These calculated values have been blurred a little, so none is exact

According to approximate HSE06, a scandium atom occupying a silicon site beside beryllium in place of one silicon atom in 4H-SiC (remark: Be_Si–Sc_Si can rearrange into a lower defect) has a CBM-referenced depth of ε(-2/-3) of 0.94 eV.
At the approximate HSE06 level, a nearest-neighbor pair of a vacancy on the O site and S in place of one O atom in wurtzite ZnO shows a distance of the +2/0 level below the conduction band of 1.05 eV.
At the approximate HSE06 level, the As_Si-As_Si complex in α-quartz SiO2 (remark: the host may rearrange around As_Si–As_Si(0)) shows a charge transition level (+2/0) below the conduction band minimum of 4.73 eV.
According to approximate HSE06, a nearest-neighbor pair of a Zn_Al substitution and Mg replacing an Al atom in α-Al2O3 has a depth of the +1/0 level below the CBM of 7.71 eV.